W(110) on a LaPO$_{4}$(010) substrate
functional: ML-r2SCAN+rVV10
remark: this method failed a lab check
W$_{sep}$: 0.87 J/m^2

Cd(0001) on a LaInO$_{3}$(100) substrate
functional: ML-r2SCAN+rVV10
remark: this method failed a lab check
W$_{sep}$: 0.80 J/m^2

Os(0001) on a LaAlO$_{3}$(10−14) substrate
functional: ML-r2SCAN+rVV10
remark: this method failed a lab check
W$_{sep}$: 1.43 J/m^2

Re(0001) on an YB$_{6}$(111) substrate
functional: ML-r2SCAN+rVV10
remark: this method failed a lab check
W$_{sep}$: 3.17 J/m^2